## Sb3Ti(100) (Im-3, no. 204)
an ML model of the study of adsorption in HSE06 (starting from r2SCAN's structures) results
DFT-HSE06 adsorption energy of atomic hydrogen: 0.00 eV

## As2SiTi(112) (I-4m2, no. 119)
an ML model of the study of adsorption in HSE06 (starting from r2SCAN+rVV10's structures) results
DFT-HSE06 adsorption energy of atomic oxygen: -0.73 eV

## CsGaBiSb (C2221), (131) surface
ML-RPBE results
ΔE_ads(CH3) at the RPBE level: 0.87 eV

## EuPdHg2 (Cmcm), (120) surface
an ML model of the study of adsorption in HSE06+D4 (starting from r2SCAN's structures) results
E_ads of NH3 (HSE06+D4): -0.76 eV

## As3Li5Si(100) (C2/c, no. 15)
ML-BEEF-vdW, on RPBE's structures results
BEEF-vdW oxygen adsorption energy E_ads: -0.31 eV

## AgCu2Sr(110) (Cmcm, no. 63)
an ML model of the study of adsorption in HSE06 (starting from r2SCAN's structures) results
CH3 adsorption energy (HSE06): 0.60 eV

## NiPd2Sr5Zn2(010) (Cmcm, no. 63)
an ML model of the study of adsorption in HSE06+D4 (starting from r2SCAN's structures) results
E_ads of CO (HSE06+D4): -1.48 eV

## ordered YGa0.5Al1.5(111) (Fmmm, no. 69)
ML-RPBE results
RPBE-calculated hydrogen adsorption energy ΔE_H*: -0.37 eV